{"compound": "(103)-oriented Li2ScAlHg4S8 surface", "space_group": "I-42m", "method": "ML-r²SCAN+rVV10", "ionization energy [eV]": 6.10}
{"compound": "Li3VSe4", "space_group": "I-43m", "system": "(110) surface", "method": "ML-r²SCAN", "ionization energy [eV]": 5.49}
{"compound": "(110)-oriented GdZr3N5 surface", "space_group": "C2/m", "method": "ML-r²SCAN", "ionization energy [eV]": 4.32}
{"compound": "PbBrF (lead bromofluoride)", "space_group": "Pnma", "system": "(001) face", "method": "ML-r²SCAN+rVV10", "ionization energy [eV]": 7.13}
{"compound": "(001)-oriented Al2Ge2O7 surface", "space_group": "P1", "method": "ML-r²SCAN", "ionization energy [eV]": 8.15}
{"compound": "(100)-oriented Sr5O2(VO4)2 surface", "space_group": "P21", "method": "ML-r²SCAN", "ionization energy [eV]": 4.17}
{"compound": "(0001)-oriented CeSeI2 surface", "space_group": "P63/mmc", "method": "ML-r²SCAN+rVV10", "ionization energy [eV]": 6.34}
{"compound": "(10-14)-oriented BaNi(CN2)2 surface", "space_group": "R-3m", "method": "ML-r²SCAN", "ionization energy [eV]": 4.53}
{"compound": "SrSnO3 (strontium stannate)", "space_group": "Pbca", "system": "(210) face", "method": "ML-r²SCAN+U", "ionization energy [eV]": 6.10}
{"compound": "(100)-oriented V2SiO4 surface", "space_group": "Pmma", "method": "ML-r²SCAN", "ionization energy [eV]": 3.29}
{"compound": "(100)-oriented Sr2ZrTe4 surface", "space_group": "Pbam", "method": "ML-r²SCAN+rVV10", "ionization energy [eV]": 4.90}
{"compound": "BeSiN2 (beryllium silicon nitride)", "space_group": "P-4m2", "system": "(112) face", "method": "ML-r²SCAN", "ionization energy [eV]": 6.33}
{"compound": "Ba2NiMoO6", "space_group": "Fm-3m", "system": "(331) surface", "method": "ML-r²SCAN+U", "ionization energy [eV]": 5.19}
{"compound": "MgPbO2", "space_group": "P21", "system": "(10-1) surface", "method": "ML-r²SCAN+U", "ionization energy [eV]": 5.24}
{"compound": "(100)-oriented Sr2Ga2GeO7 surface", "space_group": "P21", "method": "ML-r²SCAN", "ionization energy [eV]": 4.43}
{"compound": "(010)-oriented Ce(SeO3)2 surface", "space_group": "P21/c", "method": "ML-r²SCAN", "ionization energy [eV]": 7.41}
{"compound": "ScInS2", "space_group": "R-3m", "system": "(10-11) surface", "method": "ML-r²SCAN", "ionization energy [eV]": 4.90}
{"compound": "Si2ON2 (disilicon dinitride oxide)", "space_group": "C2/m", "system": "(001) face", "method": "ML-r²SCAN", "ionization energy [eV]": 6.93}
{"compound": "(110)-oriented Cs2Pd3Te4 surface", "space_group": "Fmmm", "method": "ML-r²SCAN+rVV10", "ionization energy [eV]": 4.02}
{"compound": "(201)-oriented AgV2O6 surface", "space_group": "C2/c", "method": "ML-r²SCAN", "ionization energy [eV]": 7.91}
{"compound": "(0001)-oriented Bi2Te2O surface", "space_group": "R-3m", "method": "ML-r²SCAN+D4", "ionization energy [eV]": 5.44}
{"compound": "(100)-oriented KAgNb2Ti4O14 surface", "space_group": "P21", "method": "ML-r²SCAN", "ionization energy [eV]": 5.12}
{"compound": "Sc15In16GaO48", "space_group": "R3", "system": "(01-15) surface", "method": "ML-r²SCAN+U", "ionization energy [eV]": 6.25}
{"compound": "(11-20)-oriented NdSm3Ge4O14 surface", "space_group": "R-3m", "method": "ML-r²SCAN", "remark": "4f levels left out", "ionization energy [eV]": 5.52}